Estimates from a network trained on simulations (not simulated directly)

ML-r2SCAN gives amorphous Ta2O5–Y2O3 (66 mol% Ta2O5, 34 mol% Y2O3) (remark: a learned potential made the glass) a static dielectric constant of 18.9.

ML-HSE06 predicts that the (102) facet of stannite copper magnesium tin sulfide (from the bulk band edges) has an ionization potential of 6.04 eV.

ML-HSE06+SOC gives a Hg0.25Cd0.5Mg0.25S/AlP heterostructure, coherently strained to (001)-oriented Al0.5Ga0.5P (remark: this method failed a lab check) a hole barrier from the first layer into the second of -0.30 eV.

ML-r2SCAN predicts that the (311) surface of Fe2C (Pbcn) has an adsorption energy of H by r2SCAN of -0.51 eV.

ML-r2SCAN+rVV10 predicts that amorphous HfO2–ZrO2–TiO2–Al2O3 (53.8 mol% HfO2, 38.6 mol% ZrO2, 6.1 mol% TiO2, 1.5 mol% Al2O3) (remark: a learned potential made the glass) has a formation energy of -3.66 eV/atom.

ML-r2SCAN+rVV10 gives MoO2(001) (P42/mnm) on GaP(100) (F-43m), lattice match 2 (remark: this method failed a lab check) a work of separation of 1.57 J/m².

ML-r2SCAN+U gives AgCoBiF6 (P-31c) a bulk modulus of 47.8 GPa.

ML-r2SCAN+rVV10 gives TiGa3(001) (I4/mmm) on MgCu2(100) (Fd-3m), lattice match 4 (remark: this method failed a lab check) a work of separation of 2.88 J/m².

ML-r2SCAN gives the (010) facet of Ti4InC2 (Pma2) a work function of 3.72 eV.

ML-HSE06 on a learned potential's paths gives interstitial Ba (Ba_i) diffusion in Ba2OS (I-42d) (ion charge: 2, path: the easiest) a migration barrier of 0.38 eV.

ML-r2SCAN+rVV10 predicts that the Ir(110)/single-layer α-In2Se3 (octahedral In down) contact has a unrelaxed work of separation of 2.52 J/m².

ML-r2SCAN+rVV10 predicts that amorphous Y2O3–Al2O3 (56 mol% Y2O3, 44 mol% Al2O3) (remark: a learned potential made the glass) has a Young's modulus of 119 GPa.